Estimated by a model fitted to DFT

Formula; Space group; Case; Theory; Remark; Result
4H-SiC; P63mc; Ag on Si's site next to Be on Si's site; ML-predicted HSE06; shallow levels aren't counted; transition level above valence band (-3/-4) 2.5 eV
zinc-blende GaAs; F-43m; Be on Ga's site next to Ge on Ga's site; estimated HSE06; -; binding energy (positive if they attract) (Be_Ga(-1) + Ge_Ga(+1) → Be_Ga–Ge_Ga(0)) 0.27 eV
m-HfO2; -; pair made of Ag replacing Hf and Sc replacing Hf; surrogate HSE06; -; binding energy (positive if they attract) (Ag_Hf(+1) + Sc_Hf(0) → Ag_Hf–Sc_Hf(+1)) 0.67 eV
Ge; -; pair made of a substitutional B dopant and the Cu interstitial; ML-predicted HSE06; -; binding energy (positive if they attract) (B_Ge(-1) + Cu_i(+1) → B_Ge–Cu_i(0)) 0.39 eV
alpha-Al2O3; -; pair made of Zn replacing Al and the Mn interstitial; estimated HSE06; shallow levels aren't counted; transition level below conduction band (0/-1) 2.26 eV
GaN; -; pair made of Mg replacing Ga and a Ga vacancy; surrogate HSE06; -; binding energy (positive if they attract) (between neutral defects) 1.15 eV
baddeleyite (O2Zr); -; pair made of N replacing O and Zn replacing Zr; ML-estimated HSE06; shallow levels aren't counted; transition level above valence band (+1/0) 2.44 eV
diamond cubic Si; Fd-3m; F on Si's site next to Se on Si's site; ML-estimated HSE06; -; binding energy (positive if they attract) (F_Si(0) + Se_Si(0) → F_Si–Se_Si(0)) 2.7 eV